Estimated by a model fitted to DFT

P63/mmc Cr2AlC(10-10) on Pm-3m BaZrO3(100); ML-predicted r2SCAN+rVV10 (remark: this method failed a lab check: work of separation); interface separation energy: 1.16 J m⁻²
P63/mmc Cd(0001) on I41/amd YSi2(101); ML-predicted r2SCAN+rVV10; interface separation energy: 1.24 J m⁻²
Sr(111)/MnP-type PdSi(111); ML-predicted r2SCAN+rVV10 (remark: this method has passed no lab check, and failed one on pairs that react); work of interfacial separation per unit area: 2.08 J m⁻²
Hf3Te2(001) on a ThNiSn(110) substrate; ML-predicted r2SCAN+rVV10 (remark: this method failed a lab check: work of separation); interface separation energy: 0.85 J m⁻²
monoclinic Ga2O3(100) on a SiSe2(110) substrate; ML-predicted r2SCAN+rVV10; interface separation energy: 0.25 J m⁻²
SrSnO3(010) on a ZnGa2Se4(100) substrate; ML-predicted r2SCAN+rVV10; interface separation energy: 0.38 J m⁻²
Bi(0001)/ZrO2(110) (polar orthorhombic hafnia type); ML-predicted r2SCAN+rVV10 (remark: this method failed a lab check: a work of adhesion's change between two substrates); work of interfacial separation per unit area: 0.48 J m⁻²
YZn(100) on a NaScO2(0001) substrate; ML-predicted r2SCAN+rVV10 (remark: this method failed a lab check: work of separation); interface separation energy: 0.61 J m⁻²
Pm-3n Nb3Pt(110) on I-4 Ti3Ge(110); ML-predicted r2SCAN+rVV10; interface separation energy: 3.92 J m⁻²
KCl(100) on a LaCuOS(001) substrate; ML-predicted r2SCAN+rVV10; interface separation energy: 0.49 J m⁻²
Pd(100) on a V3Sn(100) substrate; ML-predicted r2SCAN+rVV10; interface separation energy: 4.44 J m⁻²
LiGa(110) on a Ti5Se4(100) substrate; ML-predicted r2SCAN+rVV10; interface separation energy: 0.9 J m⁻²
Pm-3m PrMg(100) on Fm-3m VN(100); ML-predicted r2SCAN+rVV10; interface separation energy: 2.23 J m⁻²
In(001) on a Bi2SiO5(100) substrate; ML-predicted r2SCAN+rVV10 (remark: this method failed a lab check: work of separation); interface separation energy: 0.89 J m⁻²
Cmcm KCuO2(010) on P63mc BeO(10-10); ML-predicted r2SCAN+rVV10; interface separation energy: 0.41 J m⁻²
Cmc21 WP2(010) on Fm-3m RbCl(100); ML-predicted r2SCAN+rVV10 (remark: this method failed a lab check: work of separation); interface separation energy: 0.25 J m⁻²
Im-3m Ta(100) on Pm-3m NbIr3(111); ML-predicted r2SCAN+rVV10; interface separation energy: 5.09 J m⁻²
InP(110) on a K3As(0001) substrate; ML-predicted r2SCAN+rVV10; interface separation energy: 0.53 J m⁻²
Pd(110) on a Pd20Te7(11-20) substrate; ML-predicted r2SCAN+rVV10; interface separation energy: 2.87 J m⁻²
Re(0001) on Sr-ended SrSnO3(010) (orthorhombic perovskite structure); ML-predicted r2SCAN+rVV10 (remark: this method failed a lab check: a work of adhesion's change between two substrates); work of interfacial separation per unit area: 1.05 J m⁻²
NbC(100) on a Pb(110) substrate; ML-predicted r2SCAN+rVV10; interface separation energy: 0.96 J m⁻²
I4/mcm Cr5B3(101) on R3m BaTiO3(11-20); ML-predicted r2SCAN+rVV10 (remark: this method failed a lab check: work of separation); interface separation energy: 2.22 J m⁻²
ScSb(100) on a BaPbO3(121) substrate; ML-predicted r2SCAN+rVV10 (remark: this method failed a lab check: work of separation); interface separation energy: 2.56 J m⁻²
ThN(100) on a CoPt(001) substrate; ML-predicted r2SCAN+rVV10; interface separation energy: 3.29 J m⁻²
Cu(110) on a Sc3InN(111) substrate; ML-predicted r2SCAN+rVV10; interface separation energy: 3.03 J m⁻²
La(111) on Y2SiO5(001) (X2 oxyorthosilicate structure); ML-predicted r2SCAN+rVV10 (remark: this method failed a lab check: a work of adhesion's change between two substrates); work of interfacial separation per unit area: 1.39 J m⁻²
Nb2O5(100) on an AgScO2(0001) substrate; ML-predicted r2SCAN+rVV10; interface separation energy: 0.84 J m⁻²
Ni(111) on a LiNbO2(0001) substrate; ML-predicted r2SCAN+rVV10 (remark: this method failed a lab check: work of separation); interface separation energy: 1.13 J m⁻²
SrAgP(10-12) on a CaB2O4(001) substrate; ML-predicted r2SCAN+rVV10; interface separation energy: 0.8 J m⁻²
Na(110)/Ti-ended aluminium diboride-type TiB2(0001); ML-predicted r2SCAN+rVV10 (remark: this method has passed no lab check, and failed one on pairs that react); work of interfacial separation per unit area: 1.61 J m⁻²
Zr(0001) on Al2O3(11−20) (corundum structure); ML-predicted r2SCAN+rVV10 (remark: this method failed a lab check: a work of adhesion's change between two substrates); work of interfacial separation per unit area: 2.28 J m⁻²
PtTe(0001) on a Hf(0001) substrate; ML-predicted r2SCAN+rVV10; interface separation energy: 2.35 J m⁻²